Machine-learning estimates for materials that may not exist (not simulated directly).

ML-r²SCAN+rVV10 run on Cs4Pa3GeAt21 [P1] finished: estimated band gap with SOC = 0.80 eV
ML-r²SCAN shifted to the HSE06 gap run on cubic Ra₂LaOsO₆ [Fm-3m] finished: direct optical absorption coefficient α at λ = 589 nm = 0.0 per μm
ML-DFT (r2SCAN) run on tetragonal Mn₄Rh₅Ni [P4/mmm] finished: lowest Drude plasma frequency = 3.65 eV
ML-DFT (r2SCAN) run on orthorhombic Sc₂NiSi₃ [Fmmm] finished: elastic tensor component C66 = 65.9 GPa